Machine-learning estimates, not calculations

ML-r2SCAN+rVV10 run on titanium aluminide (101)/gallium phosphide (110) (remark: this method failed a lab check: work of separation) finished: separation work = 2.06 J/m2
ML-r2SCAN+rVV10 run on Fd-3m LaNi2(110) on Cmc21 Y3GaO6(110) (remark: this method failed a lab check: work of separation) finished: separation work = 1.79 J/m2
ML-r2SCAN+rVV10 run on LaNi2(111)/hexagonal cadmium selenide (0001)B (remark: this method failed a lab check: work of separation) finished: separation work = 2.14 J/m2
ML-r2SCAN+rVV10 run on tantalum nitride (10-10) (P-6m2)/barium zincate (01-12) (remark: this method failed a lab check: work of separation) finished: separation work = 1.39 J/m2
ML-r2SCAN+rVV10 run on YGa2(0001)/ditungsten boride (101) finished: separation work = 3.44 J/m2
ML-r2SCAN+rVV10 run on P6/mmm LaGa2(10-12) on F-43m CdS(110) (remark: this method failed a lab check: work of separation) finished: separation work = 1.67 J/m2
ML-r2SCAN+rVV10 run on TaIr3(100)/chromium tetraboride (101) finished: separation work = 5.46 J/m2
ML-r2SCAN+rVV10 run on P63/mmc Er(0001) on P4/mmm TaRu(101) finished: separation work = 3.59 J/m2
ML-r2SCAN+rVV10 run on titanium aluminide (101)/platinum diselenide (0001) finished: separation work = 1.52 J/m2
ML-r2SCAN+rVV10 run on zinc(0001)/BaMoO3(111) finished: separation work = 1.99 J/m2
ML-r2SCAN+rVV10 run on indium(101)/Sr3SnO(100) finished: separation work = 1.24 J/m2
ML-r2SCAN+rVV10 run on aluminum(100)/magnesium cyanamide (11-20) (remark: this method failed a lab check: work of separation) finished: separation work = 0.45 J/m2